# A fitted model's guesses for known or invented materials

formula; theory; remark; unrelaxed work of separation [J/m²]
Tl3Cu on amorphous SiO2; ML-DFT (r2SCAN); a learned potential made the glass; 0.11
crystalline NbZrN2/a-SiO2; ML-DFT (r2SCAN); a learned potential made the glass; 0.79
Ir3In on amorphous HfO2; ML-DFT (r2SCAN); a learned potential made the glass; 1.20
Rh3Ti on amorphous ZrO2 with 7 O/nm² between them; ML-DFT (r2SCAN); a learned potential made the glass; 3.66
Zr3Pt/a-ZrO2, with 2 O/nm² at the interface; ML-DFT (r2SCAN); a learned potential made the glass; 4.20
Sc3Cu on amorphous ZrO2; ML-DFT (r2SCAN); a learned potential made the glass; 4.75
AgSn/a-ZrO2; ML-DFT (r2SCAN); a learned potential made the glass; 0.39
largely disordered Sc3Y/a-ZrO2; ML-DFT (r2SCAN); a learned potential made the glass; 5.18
MoMn on amorphous HfO2; ML-DFT (r2SCAN); a learned potential made the glass; 2.84
Tc3Sn/a-Al2O3; ML-DFT (r2SCAN); a learned potential made the glass; 0.62
largely disordered CdPt/a-HfO2, with 2 O/nm² at the interface; ML-DFT (r2SCAN); a learned potential made the glass; 2.56
crystalline Hf3Tl/a-ZrO2, with 2 O/nm² at the interface; ML-DFT (r2SCAN); a learned potential made the glass; 4.16